Machine-learning estimates, not calculations

HfMo2(100) on SiS2(010) / estimated r2SCAN+rVV10 (remark: this method failed a lab check: work of separation) / work of separation (WoS) 2.9 J m⁻²
Cr3Si(110) on LaGaO3(100) / estimated r2SCAN+rVV10 (remark: this method failed a lab check: work of separation) / work of separation (WoS) 2.6 J m⁻²
Fm-3m Pt(110) on P42/nmc HfO2(001) / estimated r2SCAN+rVV10 (remark: this method failed a lab check: work of separation) / work of separation (WoS) 1.5 J m⁻²
Fm-3m CdF2(110) on Fm-3m NaCl(110) / estimated r2SCAN+rVV10 / work of separation (WoS) 1 J m⁻²